Estimates for ideal, clean interfaces

ML-predicted r²SCAN+rVV10 run on C2/m TaTe2(20-1) on P4/mmm MnPt(101) finished: W_sep = 1.17 J m-2